However they are worded, all statements below give machine-learned estimates of the named method's results, not calculations or measurements. Some random noise has been added.

Surrogate DFT (r2SCAN) puts the interfacial work of separation for the Re(0001)-on-MgWO₄(1̄11) interface carrying Si at 9.0 atoms per nm² (remark: not checked against measurements) at 0.8 J/m2.
For reference, the surrogate r2SCAN+rVV10 relaxed adhesion energy (work per area to split the interface, minimized over which surface keeps the impurity) for Ag(001) on TiN(110) with H impurities at 1.1e15 cm⁻² between them (remark: this method has passed no lab check, and failed one on pairs that react) is 1.1 J/m2.
Density functional theory with surrogate hybrid DFT (HSE06) puts the binding energy Eb for neutral pair from neutral constituents (positive if bound) for a pair made of a single vacancy and vanadium on a lattice site in diamond-cubic Ge at about 2.1 eV.
For reference, the surrogate DFT (r2SCAN) work of separation (relaxed, with the impurity staying on whichever surface gives the lower energy) for an interface holding 3.8e14 atoms/cm² of H between Ce(111) and Sr-terminated SrHfO₃(101) (remark: not checked against measurements) is about 1.4 J/m2.
Density functional theory with surrogate DFT (r2SCAN) puts the interfacial dopant segregation energy for the Mg-on-Si substitution at the Si(001) face beneath a layer of ZrAg (relaxed from COD 1509569) (remark: an idealized interface) at -3.5 eV.
We consider a vacancy with one Sb and two N on neighbouring lattice sites in silicon, for which the surrogate hybrid DFT (HSE06) vacancy-dopant cluster binding energy (amount by which the neutral cluster lies below all its isolated neutral parts) is 6.4 eV.
The surrogate DFT (r2SCAN) value of the work of separation (relaxed, with the impurity staying on whichever surface gives the lower energy) for Mo(110) on Mo₂N(001) with Mg at a dose of 1.4e15 cm^-2 between them (remark: not checked against measurements) is 2.49 J/m2.
At the surrogate hybrid DFT (HSE06) level, the neutral-interstitial binding energy for diamond cubic silicon containing Ag at an interstitial site attached to a single BiV defect is 3.59 eV.
Next is a Pt–Co defect pair (Pt_Ge–Coᵢ) in zinc-blende SiGe (ordered alloy), where surrogate hybrid DFT (HSE06) puts the binding energy for neutral defects (energy cost of separating the pair) at 1.2 eV.
Checked the surrogate hybrid DFT (HSE06) complex binding energy (isolated defects minus complex) for neutral defects for an iron–lithium defect pair (Fe_i–Li_Al) in θ-alumina (C2/m) and got 7.7 eV.
The table lists the surrogate r2SCAN+rVV10 interfacial work of separation for Rh(111) on Ti-terminated Ti₃SiC₂(0001) with 12.3 atoms/nm² of H between them (remark: this method has passed no lab check, and failed one on pairs that react) as about 2.70 J/m2.
Surrogate r2SCAN+rVV10 work of separation (relaxed separated slabs minus the joined interface, per unit area, with the impurity on its preferred side) for the Ag(001)-on-PdCoO₂(011̄2) interface carrying Mg impurities at 8.1e14 cm⁻² (remark: this method has passed no lab check, and failed one on pairs that react): 2.1 J/m2.
As for Ga(010) deposited over 9.6e14 C atoms per square centimetre on Sr-terminated SrVO₃(001) (remark: not checked against measurements), the relaxed adhesion energy (work per area to split the interface, minimized over which surface keeps the impurity) with surrogate DFT (r2SCAN) comes out at 0.52 J/m2.
Within surrogate r2SCAN+rVV10, the work of separation (relaxed separated slabs minus the joined interface, per unit area, with the impurity on its preferred side) for Ag(111)/PdCoO₂(011̄2) with 4.6 atoms/nm² of S between film and substrate (remark: this method has passed no lab check, and failed one on pairs that react) comes to 1.2 J/m2.
For Sb occupying one Si site where Ta₂B meets Si(111) (remark: an idealized interface), we find the surrogate DFT (r2SCAN) dopant segregation energy (positive if the dopant prefers the semiconductor interior to every interface site) to be -0.69 eV.
For the interstitial detachment energy (cost of moving the added interstitial far from the cluster, all species neutral) for the Ni_i defect held at the Al4V complex in diamond-cubic germanium, the surrogate hybrid DFT (HSE06) value is 1.8 eV.
For reference, the surrogate DFT (r2SCAN) relaxed work of adhesion for Cu(111) bonded to SrO-terminated SrTiO₃(001) with 0.20 ML of O in between (remark: not checked against measurements) is 0.2 J/m2.
